Estimated by a model fitted to DFT

With ML-predicted r²SCAN+rVV10, we obtain for Im-3m W(100) on Fm-3m ThN(111) a work of separation of 4.1 J/m².

With ML-predicted r²SCAN+rVV10, we obtain for cubic NiAl (110)/cubic ZrIr₃ (111) a work of separation of 4.1 J/m².